cubic beryllium selenide (100) covered by monoclinic gallium oxide (100), coincidence cell 2 by ML-r2SCAN+rVV10 with HSE06 band edges -> conduction-band edge of Ga₂O₃ above that of BeSe -2.4 eV
orthorhombic W₂O₅I₂ (Fmm2, #42) by ML-r2SCAN with spin–orbit coupling -> r2SCAN-calculated gap including spin-orbit effects 0.2 eV